Task: estimate the ML-RPBE result for the (20-21) facet of Hf6Co2Ge4B9 (P-6m2).
Answer: RPBE-calculated carbon adsorption energy ΔE_C* 1.75 eV

Task: estimate the ML model of the study of adsorption in HSE06+D4 (starting from r²SCAN+rVV10's structures) result for the (001) facet of Li2AlFe5Tc (P4/mmm).
Answer: CO adsorption energy (HSE06+D4) -1.58 eV

Task: estimate the ML-r2SCAN result for the (111) facet of La4BiAsTe2 (P2/m).
Answer: DFT-r2SCAN CO adsorption energy -0.89 eV

Q: What does ML-RPBE give for the (21-32) facet of Ca2Pd3Ag (P6_3/mmc)?
A: The RPBE-calculated hydrogen adsorption energy ΔE_H* is -0.46 eV.

Q: What does ML-r2SCAN give for the (001) facet of RaHf4O6 (P4/mmm)?
A: The DFT-r2SCAN adsorption energy of atomic fluorine is -2.85 eV.

Q: What does ML-r2SCAN give for the (103) facet of NiAuBi3 (P2_1/m)?
A: The DFT-r2SCAN adsorption energy of atomic hydrogen is 0.16 eV.

Task: estimate the ML model of the study of adsorption in HSE06+D4 (starting from r²SCAN's structures) result for the (101) facet of Zr2NbC3 (Fddd).
Answer: CO adsorption energy (HSE06+D4) -1.40 eV

Task: estimate the ML-RPBE result for the (10-1) surface of Li3InZn (P21/m).
Answer: RPBE-calculated nitrogen adsorption energy ΔE_N* -0.01 eV

Q: What does an ML model of the study of adsorption in HSE06+D4 (starting from r²SCAN's structures) give for the (110) facet of Rh4Pt2Be5 (I4mm)?
A: The CO adsorption energy (HSE06+D4) is -2.41 eV.

Q: What does an ML model of the study of adsorption in HSE06 (starting from r²SCAN's structures) give for the (110) facet of V2MnCo9 (P4/mmm)?
A: The ΔE_F* (HSE06) is -1.31 eV.

Q: What does ML-RPBE give for the (100) facet of TiPd3 (P4_2/mnm)?
A: The RPBE-calculated nitrogen adsorption energy ΔE_N* is -0.37 eV.

Q: What does ML-RPBE give for the (0001) facet of HfCo6Ge6 (P6/mmm)?
A: The RPBE-calculated chlorine adsorption energy ΔE_Cl* is -0.68 eV.

Task: estimate the ML model of the study of adsorption in HSE06 (starting from r²SCAN's structures) result for the (11-20) surface of Ga3Ru4Co (R-3m).
Answer: adsorption energy E_ads of CO calculated with the HSE06 hybrid functional -2.31 eV

Task: estimate the ML model of the study of adsorption in HSE06+D4 (starting from r²SCAN's structures) result for the (221) facet of Ti3In2N (P4_132).
Answer: OH adsorption energy (HSE06+D4) -2.34 eV

Q: What does ML-RPBE give for the (100) facet of Ba4RhPd (C2/c)?
A: The RPBE-calculated adsorption energy E_ads for CO is -1.11 eV.

Q: What does ML-RPBE give for the (10-2) facet of FeSc6Al3 (P2_1/m)?
A: The RPBE-calculated oxygen adsorption energy ΔE_O* is -3.19 eV.

Task: estimate the ML-RPBE result for the (102) facet of FrDyMn24 (I4/mmm).
Answer: RPBE-calculated nitrogen adsorption energy ΔE_N* -1.49 eV

Task: estimate the ML-RPBE result for the (111) facet of gamma-nickel.
Answer: RPBE-calculated adsorption energy E_ads for CO -1.44 eV

Q: What does ML-RPBE give for the (0001) facet of Ti2GaC (P6_3/mmc)?
A: The RPBE-calculated adsorption energy E_ads for CH3 is -0.48 eV.

Task: estimate the ML-RPBE result for the (0001) facet of Sm2GeSe (R-3m).
Answer: RPBE-calculated oxygen adsorption energy ΔE_O* -1.64 eV

Task: estimate the ML model of the study of adsorption in HSE06 (starting from r²SCAN+rVV10's structures) result for the (20-25) facet of Hf4Al4In3Si4N7 (R3).
Answer: adsorption energy E_ads of CO calculated with the HSE06 hybrid functional -1.12 eV

Task: estimate the ML-r2SCAN result for the (102) facet of Bi2BaO4 (P4/ncc).
Answer: DFT-r2SCAN H2O adsorption energy -0.68 eV

Q: What does an ML model of the study of adsorption in HSE06 (starting from r²SCAN's structures) give for the (103) facet of SrMg2Ga5 (Immm)?
A: The ΔE_H* (HSE06) is -0.17 eV.

Q: What does ML-RPBE give for the (001) facet of NbV2Te4 (C2/m)?
A: The RPBE-calculated adsorption energy E_ads for CO is -1.04 eV.